Estimated by a model fitted to DFT

ML-estimated r2SCAN+rVV10 run on tetragonal TiGa₃ (112) on top of hexagonal TiB₂ (0001) finished: work of separation W_sep = 4.21 J/m²
ML-estimated r2SCAN+rVV10 run on I41/amd WB(001) on Pnma BaH2(100) (remark: this method failed a lab check: work of separation) finished: work of separation W_sep = 2.04 J/m²
ML-estimated r2SCAN+rVV10 run on I4/mcm Zr2Ni(101) on F-43m NbRuSb(110) (remark: this method failed a lab check: work of separation) finished: work of separation W_sep = 3.47 J/m²
ML-estimated r2SCAN+rVV10 run on cubic TiC (100) on top of cubic V₃Sn (100) finished: work of separation W_sep = 3.09 J/m²
ML-estimated r2SCAN+rVV10 run on Fm-3m Ac(111) on I4/mmm Sr4As2O(001) (remark: this method failed a lab check: work of separation) finished: work of separation W_sep = 0.83 J/m²
ML-estimated r2SCAN+rVV10 run on Sb(0001) on TiO2-ended BaTiO3(001) (cubic perovskite structure) (remark: this method failed a lab check: a work of adhesion's change between two substrates) finished: work of separation W_sep = 0.39 J/m²
ML-estimated r2SCAN+rVV10 run on rhombohedral RbSmSe₂ (10-14) on top of rhombohedral RbLaO₂ (0001) finished: work of separation W_sep = 0.25 J/m²
ML-estimated r2SCAN+rVV10 run on I4/mcm Hf2Ge(211) on Pm-3m HfRu(110) finished: work of separation W_sep = 3.96 J/m²
ML-estimated r2SCAN+rVV10 run on hexagonal AuSn (0001) on top of cubic Ti₃InN (111) finished: work of separation W_sep = 2.64 J/m²
ML-estimated r2SCAN+rVV10 run on orthorhombic CaBr₂ (010) on top of cubic Na₂Te (111) finished: work of separation W_sep = 0.21 J/m²
ML-estimated r2SCAN+rVV10 run on hexagonal Pm (0001) on top of monoclinic In₂Ge₂O₇ (010) (remark: this method failed a lab check: work of separation) finished: work of separation W_sep = 3.04 J/m²
ML-estimated r2SCAN+rVV10 run on cubic ZrRu (110) on top of monoclinic NbSb₂ (20-1) finished: work of separation W_sep = 2.61 J/m²
ML-estimated r2SCAN+rVV10 run on Fm-3m NdS(100) on P6/mmm LaGa2(10-11) finished: work of separation W_sep = 1.19 J/m²
ML-estimated r2SCAN+rVV10 run on cubic LaSe (100) on top of hexagonal WB₂ (10-12) finished: work of separation W_sep = 2.13 J/m²
ML-estimated r2SCAN+rVV10 run on P4/nmm LaOBr(001) on P42/mnm MgTa2O6(100) finished: work of separation W_sep = 0.25 J/m²
ML-estimated r2SCAN+rVV10 run on rhombohedral B₁₃C₂ (0001) on top of hexagonal TaS₂ (0001) finished: work of separation W_sep = 2.17 J/m²